Surrogate-model predictions for possibly hypothetical materials (not simulated directly).

According to ML-hybrid DFT (HSE06), the (010) surface of BiIn2IrO8 [Cmmm] (from the bulk band edges) has a VBM depth below vacuum of 7.79 eV.

At the ML-hybrid DFT (HSE06) level, the (01-11) face of HfGe3O8 [P-3m1] (from the bulk band edges) shows a VBM depth below vacuum of 8.94 eV.

According to ML-hybrid DFT (HSE06), the (11-20) face of Rb2Sn(PO4)2 [P-3] (from the bulk band edges) has a VBM depth below vacuum of 8.60 eV.

According to ML-hybrid DFT (HSE06), the (001) face of CaS2O5 [Pbcn] (from the bulk band edges) has a VBM depth below vacuum of 7.72 eV.

At the ML-DFT (r2SCAN) level, the (110) face of CaGa2SiAs4 [I-42m] (from the bulk band edges) shows a VBM depth below vacuum of 4.44 eV.

According to ML-hybrid DFT (HSE06), the (101) face of Nd2TmAsO7 [P-1] (from the bulk band edges) (remark: 4f levels left out) has a VBM depth below vacuum of 7.18 eV.

According to ML-DFT (r2SCAN), the (10-1) surface of CrN6H18I7 [C2/m] (from the bulk band edges) has a VBM depth below vacuum of 5.61 eV.

At the ML-DFT (r2SCAN) level, the (100) surface of BeSiN2 [Pna21] (from the bulk band edges) shows a VBM depth below vacuum of 6.96 eV.

According to ML-hybrid DFT (HSE06), the (111) face of Ca2ZrSe4 [Pbam] (from the bulk band edges) has a VBM depth below vacuum of 5.21 eV.

According to ML-DFT (r2SCAN), the (110) face of K2PdH6 [Fm-3m] (from the bulk band edges) has a VBM depth below vacuum of 6.10 eV.

At the ML-hybrid DFT (HSE06) level, the (100) face of CsSCN [Pnma] (from the bulk band edges) shows a VBM depth below vacuum of 6.25 eV.

According to ML-r2SCAN+rVV10, the (010) surface of Sn10H12CuN4Se4 [P21/c] (from the bulk band edges) has a VBM depth below vacuum of 4.51 eV.

According to ML-DFT (r2SCAN), the (10-12) face of ordered Sr0.5Ca0.5AgAs [P-3m1] (from the bulk band edges) has a VBM depth below vacuum of 3.12 eV.

According to ML-hybrid DFT (HSE06), the (001) surface of Ba7B4Se13 [C2/c] (from the bulk band edges) has a VBM depth below vacuum of 5.31 eV.

At the ML-hybrid DFT (HSE06) level, the (001) surface of Ca3Ge2S7 [P21/c] (from the bulk band edges) shows a VBM depth below vacuum of 6.19 eV.

At the ML-DFT (r2SCAN) level, the (100) face of Ho2OSe2 [P21/c] (from the bulk band edges) (remark: 4f levels left out) shows a VBM depth below vacuum of 5.26 eV.

According to ML-DFT (r2SCAN), the (100) surface of ZnIn2O4 [C2/c] (from the bulk band edges) has a VBM depth below vacuum of 6.47 eV.

At the ML-r2SCAN+U level, the (100) face of BMnO2 [C2/m] (from the bulk band edges) shows a VBM depth below vacuum of 4.77 eV.

At the ML-hybrid DFT (HSE06) level, the (100) face of Sr2C3 [Fdd2] (from the bulk band edges) shows a VBM depth below vacuum of 2.93 eV.

At the ML-DFT (r2SCAN) level, the (100) surface of MnScAlO4 [Pnma] (from the bulk band edges) shows a VBM depth below vacuum of 4.16 eV.

At the ML-DFT (r2SCAN) level, the (001) face of ordered Ba0.5Sr3.5Hf3O10 [I4/mmm] (from the bulk band edges) shows a VBM depth below vacuum of 4.46 eV.

At the ML-hybrid DFT (HSE06) level, the (110) face of SrZn3S4 [I-42m] (from the bulk band edges) shows a VBM depth below vacuum of 5.83 eV.

At the ML-DFT (r2SCAN) level, the (10-1) face of FrSeO2Cl [P21/m] (from the bulk band edges) shows a VBM depth below vacuum of 6.04 eV.

At the ML-hybrid DFT (HSE06) level, the (111) face of Ti2SnTaO8 [Cmmm] (from the bulk band edges) shows a VBM depth below vacuum of 5.44 eV.